ScTiNbB6 (#194), boron diffusion via vacancies, path: the easiest | ML-r2SCAN on a learned potential's paths | migration barrier 2.0 eV
Tl3NbSe4 (#217), diffusion of interstitial thallium, ion charge: 1, path: the easiest | ML-r2SCAN+rVV10 on a learned potential's paths | migration barrier 0.1 eV
In3GaSb4 (#215), indium diffusion via vacancies, ion charge: 3, path: the easiest | ML-HSE06 on a learned potential's paths | migration barrier 1.5 eV
La6Zr3B4O21 (#5), diffusion of interstitial lanthanum, ion charge: 2, path: the easiest | ML-HSE06 on a learned potential's paths | migration barrier 1.6 eV
PaMo2O8 (#8), diffusion of interstitial molybdenum, ion charge: 2, path: the easiest | ML-HSE06 on a learned potential's paths | migration barrier 1.2 eV
C14H15NO4 (#2), hydrogen diffusion via vacancies, ion charge: 2, path: the easiest | ML-HSE06 on a learned potential's paths | migration barrier 0.7 eV
Cs3Al2F9 (#194), fluorine diffusion via vacancies, ion charge: -1, path: the easiest | ML-r2SCAN on a learned potential's paths | migration barrier 0.3 eV
sodium trioxovanadate(V) (#148), sodium diffusion via vacancies, ion charge: 1, path: the easiest | ML-HSE06 on a learned potential's paths | migration barrier 0.6 eV
Ca2InGe2 (#127), germanium diffusion via vacancies, path: the easiest | ML-r2SCAN on a learned potential's paths | migration barrier 1.0 eV
Ag3SbTe4 (I-42m), Ag migration by the vacancy mechanism, charge: 1, path: the easiest | ML-HSE06 on a learned potential's paths | migration barrier 0.5 eV
Tl2Bi2(SeO3)3F2 (Cm), F migration by the interstitial mechanism, charge: -1, path: the easiest | ML-HSE06 on a learned potential's paths | migration barrier 0.4 eV
In4NAs3 (#215), diffusion of interstitial indium, path: the easiest | ML-r2SCAN+rVV10 on a learned potential's paths | migration barrier 0.8 eV
CdZn4S5 (#119), diffusion of interstitial zinc, ion charge: 2, path: the easiest | ML-r2SCAN on a learned potential's paths | migration barrier 0.8 eV
CaFeB4 (#65), calcium diffusion via vacancies, path: the easiest | ML-r2SCAN on a learned potential's paths | migration barrier 2.1 eV
MgSn2O5 (P-1), Mg migration by the vacancy mechanism, charge: 2, path: the easiest | ML-HSE06 on a learned potential's paths | migration barrier 2.6 eV
Sr3YRhO6 (#167), diffusion of interstitial strontium, ion charge: 2, path: the easiest | ML-HSE06 on a learned potential's paths | migration barrier 0.3 eV
germanium diphosphide (#14), germanium diffusion via vacancies, path: the easiest | ML-HSE06 on a learned potential's paths | migration barrier 1.0 eV
Zr5Ta8Ga3W10 (#44), zirconium diffusion via vacancies, path: the easiest | ML-r2SCAN on a learned potential's paths | migration barrier 1.9 eV
Si3N (#115), silicon diffusion via vacancies, path: the easiest | ML-r2SCAN on a learned potential's paths | migration barrier 1.0 eV
sodium auride (#194), diffusion of interstitial gold, path: the easiest | ML-r2SCAN on a learned potential's paths | migration barrier 0.3 eV
Ti3SnO8 (P2), O migration by the vacancy mechanism, charge: -2, path: the easiest | ML-HSE06 on a learned potential's paths | migration barrier 1.4 eV
AgFeO(SeO3) (#62), diffusion of interstitial selenium, ion charge: 1, path: the easiest | ML-r2SCAN on a learned potential's paths | migration barrier 0.6 eV
BaTaAl12Cu4Ni (P-6m2), Cu migration by the interstitial mechanism, path: the easiest | ML-r2SCAN on a learned potential's paths | migration barrier 0.7 eV
HP-LaPtSn, lanthanum diffusion via vacancies, path: the easiest | ML-r2SCAN on a learned potential's paths | migration barrier 2.1 eV
TmZr9In2Cu2Ge3 (#129), diffusion of interstitial copper, path: the easiest | ML-r2SCAN on a learned potential's paths | migration barrier 0.5 eV
ScRh4B4 (#137), diffusion of interstitial boron, path: the easiest | ML-r2SCAN on a learned potential's paths | migration barrier 0.6 eV
NaGaGe2O6 (#15), sodium diffusion via vacancies, ion charge: 1, path: the easiest | ML-HSE06 on a learned potential's paths | migration barrier 1.6 eV
barium metatantalate (#20), barium diffusion via vacancies, ion charge: 2, path: the easiest | ML-r2SCAN on a learned potential's paths | migration barrier 2.2 eV
MgIrRh2 (#14), magnesium diffusion via vacancies, path: the easiest | ML-r2SCAN on a learned potential's paths | migration barrier 1.4 eV
MoGa5 (#182), gallium diffusion via vacancies, path: the easiest | ML-r2SCAN on a learned potential's paths | migration barrier 0.4 eV
AcTi17Sn6N2O8 (#225), oxygen diffusion via vacancies, path: the easiest | ML-r2SCAN on a learned potential's paths | migration barrier 2.1 eV
AgGaV2O7 (#2), oxygen diffusion via vacancies, ion charge: -2, path: the easiest | ML-HSE06 on a learned potential's paths | migration barrier 0.7 eV